Within ML-DFT-r2SCAN, a (001)-oriented PbSr3F8 surface (space group I4/mmm, No. 139) is found to have an ionization potential of 7.06 eV. Within ML-HSE06+SOC, the interface of AlAs with In0.5Ga0.5As0.3125P0.6875 on GaAs0.875Sb0.125(001) (remark: this method failed a lab check) is found to have a valence band step from In0.5Ga0.5As0.3125P0.6875 to AlAs of -0.27 eV. Within ML-DFT-r2SCAN, a (100)-oriented Rh4Fe3 surface (space group C2/m, No. 12) is found to have a surface energy γ of 2.34 J/m2. Zn2MnP2O8 (space group P21/c, No. 14) was studied in ML-r2SCAN+U and HSE06, where its static relative permittivity equals 7.3. Pa-3 PdSb2 (100) on I-42d MgGeP2 (110) was studied in ML-r2SCAN+rVV10 (remark: this method failed a lab check), where its work of separation (WoS) equals 0.93 J/m2. Within ML-DFT-HSE06, Hg3Ag2 (space group P4/mmm) is found to have a predicted band gap of 0.00 eV. In0.75Al0.125Ga0.125As/In0.3125Ga0.6875As0.75Sb0.25 on InP(001) was studied in ML-HSE06+SOC (remark: this method failed a lab check), where its valence band step from In0.3125Ga0.6875As0.75Sb0.25 to In0.75Al0.125Ga0.125As equals -0.27 eV. Pt6ZrSc5 (space group P4/mmm, No. 123) was studied in ML-DFT-r2SCAN, where its ΔE_f equals -1.25 eV atom⁻¹. Within ML-r2SCAN+rVV10, Ti3HgGe2Pt6 (space group Fm-3m, No. 225) is found to have a K_0 of 191 GPa. the P-4m2 InGaP2 (100) [zincblende (110)]/F-43m GaP (111)B interface was studied in ML-r2SCAN+rVV10 with HSE06 band edges, where its valence band step from GaP to InGaP2 equals 0.12 eV. Within ML-DFT-r2SCAN, Ta3Ca/a-Al2O3 (remark: a learned potential made the glass) is found to have an unrelaxed W_ad of 2.34 J/m2. Sn2PtBaGe (space group I4mm, No. 107) was studied in ML-DFT-r2SCAN, where its ΔE_f equals -0.71 eV atom⁻¹. AlP0.9375Sb0.0625/In0.125Ga0.875P on AlSb(001) was studied in ML-HSE06+SOC (remark: this method failed a lab check), where its conduction band step from AlP0.9375Sb0.0625 to In0.125Ga0.875P equals -0.01 eV. Within ML-DFT-r2SCAN, amorphous 39SnO2–28ZnO–21ZrO2–12SiO2 (mol%) (remark: a learned potential made the glass) is found to have a total dielectric constant (electronic + ionic) of 14.7. Within ML-r2SCAN+rVV10, Pt2TeSe2 (space group R-3m, No. 166) is found to have a plasma frequency of 3.70 eV. Within ML-DFT-r2SCAN, PdIn2CaSr3 (space group F-43m, No. 216) is found to have a shear modulus G of 13.4 GPa.